Estimated by a model fitted to DFT

ferroelectric orthorhombic HfO₂, (S_O–Mnᵢ) defect complex
functional: estimated HSE06
remark: shallow levels aren't counted
transition level (+5/+6) above Ev: 0.97 eV

hexagonal La2O3 (space group P-3m1), C on La's site next to interstitial N
functional: ML-estimated HSE06
remark: shallow levels aren't counted
transition level (-4/-2) above Ev: 4.3 eV

InGaZnO₄ (space group #10), (Si_In–Fᵢ) defect complex, ordered alloy
functional: estimated HSE06
remark: shallow levels aren't counted
donor level (0/+1) above Ev: 0.77 eV

cubic BAs (space group F-43m), vacancy of As next to interstitial vanadium (V, which isn't a vacancy)
functional: surrogate HSE06
remark: shallow levels aren't counted
acceptor level (-1/0) above Ev: 1.42 eV

alpha-GaN, (Y_Ga–Gaᵢ) defect complex
functional: ML-estimated HSE06
remark: shallow levels aren't counted
transition level (-1/+1) above Ev: 3.1 eV

cubic GaSb, (La_Ga–W_Ga) defect complex
functional: surrogate HSE06
remark: shallow levels aren't counted
acceptor level (-1/0) above Ev: 0.71 eV

C (space group Fd-3m), P on C's site next to interstitial H
functional: ML-estimated HSE06
remark: shallow levels aren't counted
double donor level (+1/+2) above Ev: 0.53 eV

ordered Hf₀.₅Zr₀.₅O₂ (space group #7), (Cd_Zr–Sb_Hf) defect complex, ordered alloy
functional: ML-predicted HSE06
remark: shallow levels aren't counted
double donor level (+1/+2) above Ev: 0.35 eV

alpha-quartz SiO2 (space group P3221), I on O's site next to Mg on Si's site
functional: surrogate HSE06
remark: shallow levels aren't counted
double donor level (+1/+2) above Ev: 1.24 eV

β-SiC, (N_Si–Oᵢ) defect complex
functional: estimated HSE06
remark: shallow levels aren't counted
donor level (0/+1) above Ev: 1.91 eV

sinoite (Si₂N₂O), (Na_Si–P_Si) defect complex
functional: ML-HSE06
remark: shallow levels aren't counted
double acceptor level (-2/-1) above Ev: 2.54 eV

cubic Y₂O₃, (Na_Y–S_O) defect complex
functional: surrogate HSE06
remark: shallow levels aren't counted
transition level (-2/0) above Ev: 2.51 eV

β-Ga2O3 (space group C2/m), Ti on Ga's site next to interstitial Cu
functional: ML-estimated HSE06
remark: shallow levels aren't counted
double donor level (+1/+2) above Ev: 3.1 eV

antiferrodistortive SrTiO₃, (C_O–C_Ti) defect complex
functional: ML-predicted HSE06
remark: shallow levels aren't counted
transition level (+2/+4) above Ev: 2.71 eV

Si-I, (Ge_Si–Mg_Si) defect complex
functional: estimated HSE06
remark: shallow levels aren't counted
double acceptor level (-2/-1) above Ev: 0.73 eV

alpha-Ge, (P_Ge–Feᵢ) defect complex
functional: ML-HSE06
remark: shallow levels aren't counted
double donor level (+1/+2) above Ev: 0.14 eV

wurtzite BeO (space group P63mc), Se on O's site next to Zn on Be's site
functional: ML-HSE06
remark: shallow levels aren't counted
transition level (-2/0) above Ev: 8.03 eV

β-Si₃N₄ (space group #176), (In_Si–Mn_Si) defect complex
functional: estimated HSE06
remark: shallow levels aren't counted
triple acceptor level (-3/-2) above Ev: 3.95 eV

zinc-blende InP (space group F-43m), Ga on In's site next to a vacancy of P
functional: ML-predicted HSE06
remark: shallow levels aren't counted
transition level (-1/+1) above Ev: 1.19 eV